Approximate values from a learned model for real and hypothetical materials (not first-principles results).

ML-DFT (r2SCAN) run on AlO in Imm2, temperature: 300 finished: mean κ_lat at 300 K with no phonon–isotope scattering (r2SCAN phonon BTE) = 51 W/(m·K)
ML-r²SCAN+U run on OsMg2TlO6 in R3m, for T = 300 K finished: phonon thermal conductivity of the isotopically pure crystal = 5 W/(m·K)
ML-r²SCAN+rVV10 run on Ca3Sb2 in P-3m1, at 300 K finished: phonon thermal conductivity of the isotopically pure crystal = 2.0 W/(m·K)
ML-DFT (r2SCAN) run on Cd2GeHfP4 in I-4, for T = 300 K finished: phonon thermal conductivity of the isotopically pure crystal = 9 W/(m·K)
ML-DFT (r2SCAN) run on HoCsP4O12 in C2/c, for T = 300 K finished: phonon thermal conductivity of the isotopically pure crystal = 1.3 W/(m·K)
ML-DFT (r2SCAN) run on CsZnIn2P3 in P-1, temperature: 300 finished: mean κ_lat at 300 K with no phonon–isotope scattering (r2SCAN phonon BTE) = 1.9 W/(m·K)
ML-r²SCAN+rVV10 run on Zn2SeS in C2 finished: mean κ_lat at 300 K with no phonon–isotope scattering (r2SCAN phonon BTE) = 17 W/(m·K)
ML-r²SCAN+rVV10 run on AlZn3AsSe3 in P-3m1 finished: mean κ_lat at 300 K with no phonon–isotope scattering (r2SCAN phonon BTE) = 10 W/(m·K)